The following values are all machine-learning estimates of the named functional's results, rather than calculations or measurements. Some random noise has been added.

Modelling one aluminum atom in place of a host Ge atom at the plane of contact between RhTe<sub>2</sub> and Ge(110) (remark: an idealized interface) with ML-r2SCAN, one finds that the minimum segregation energy (interface minus semiconductor interior, at the most favourable site) is -0.3 eV.
We report the ML-HSE06 complex binding energy (positive if bound) for neutral defects for the complex formed by Mo at a substitutional site and Li in an interstitial position in Si-I as 1.38 eV.
We report the ML-HSE06 binding energy of the complex for neutral defects (positive if bound) for a defect pair of B-site Pd and N-site H in hexagonal BN as about 6.1 eV.
The table lists the ML-r2SCAN work of separation (relaxed separated slabs minus the joined interface, per unit area, with the impurity on its preferred side) for an overlayer of Cr(110) on Na<sub>2</sub>O(111) with an amount of phosphorus equivalent to 0.19 ML at the buried interface (remark: not checked against measurements) as about 0.6 J/m2.
Entry for an overlayer of Li(110) on Ta<sub>2</sub>C(0001) with 0.85 ML of nitrogen at the buried interface (remark: this method has passed no lab check, and failed one on pairs that react): ML-r2SCAN+rVV10 relaxed work of separation = 3.8 J/m2.
Note that the ML-HSE06 pairing energy for neutral defects (positive = bound) for O on P's site next to interstitial Li in zinc-blende InP (F-43m) is about 0.18 eV.
Going by ML-r2SCAN+rVV10, the relaxed work of adhesion for Sb(0001)/RuB<sub>2</sub>(110) with sulfur at an areal density of 3.8 nm^-2 between film and substrate (remark: this method has passed no lab check, and failed one on pairs that react) should be 0.26 J/m2.
With the ML-r2SCAN functional, the segregation energy (best interface site versus semiconductor bulk, negative values favour pile-up) for the Cu_i defect at the plane of contact between Na (bcc) and SiGe(110) (remark: an idealized interface) works out to -1.05 eV.
System: a vacancy decorated with one Bi on adjacent substitutional sites in diamond cubic Si after capturing interstitial silver; functional: ML-HSE06; sequential binding energy (energy with which the preformed neutral cluster holds one further neutral interstitial): 3.55 eV.
If you need the stepwise interstitial binding energy for a single sodium interstitial attached to a vacant site bordered by two Si in substitutional positions in diamond-cubic germanium (Fd-3m, No. 227) (remark: all defects neutral), ML-HSE06 gives about 1.26 eV.
For a substitutional indium atom at the interface of Si(001) with an overlayer of Mg (remark: an idealized interface), ML-r2SCAN gives the interface segregation energy (lowest-energy interface site minus semiconductor bulk site) as -1.88 eV.
The table lists the ML-r2SCAN+rVV10 work of separation (relaxed separated slabs minus the joined interface, per unit area, with the impurity on its preferred side) for the interface between Rh(111) and ZrSiO<sub>4</sub>(100) containing 5.1e14 atoms/cm² of nitrogen (remark: this method failed a lab check: a work of adhesion's change between two substrates) as 0.7 J/m2.
The table lists the ML-r2SCAN+rVV10 work of adhesion (energy per area to part the interface into relaxed surfaces, leaving the impurity where the energy is lower) for the K(110)/TiAl-ended Ti<sub>3</sub>AlC(001) boundary decorated with 7.2 atoms/nm² of fluorine (remark: this method has passed no lab check, and failed one on pairs that react) as 0.6 J/m2.
For the capture energy (drop in energy on adding one neutral interstitial to the neutral cluster) of an interstitial sulfur atom held at a monovacancy with two Al substituted in its first shell in α-Ge, ML-HSE06 yields 4.5 eV.
